Properties predicted by machine learning (not calculations).

Compound & Symmetry & Case & Method & Depth of the deepest CTL from the closest band edge [eV] \\
\hline
TiSi2O6 & #7 & titanium-site uranium & ML-r2SCAN, against HSE06's band edges & 2.15 \\
Ca3In4O9 & #35 & oxygen self-interstitial & ML-r2SCAN, against HSE06's band edges & 1.22 \\
Ba2ZnO3 & #15 & magnesium interstitial defect & ML-r2SCAN, against HSE06's band edges & 1.19 \\
Al4GeC4 & P63mc & interstitial Zn & ML-r2SCAN, against HSE06's band edges & 0.51 \\
ZnAlPSe & R3m & Ge on P's site & ML-r2SCAN, against HSE06's band edges & 1.07 \\
TlScSiS4 & #121 & hydrogen interstitial defect & ML-r2SCAN, against HSE06's band edges & 0.90 \\
Ag2CdSiSe2S2 & #5 & sulfur-site tellurium & ML-r2SCAN, against HSE06's band edges & 0.321 \\
Th2Zn7Hg7Se10O7 & #35 & beryllium interstitial defect & ML-r2SCAN+rVV10, against HSE06's band edges & 0.203 \\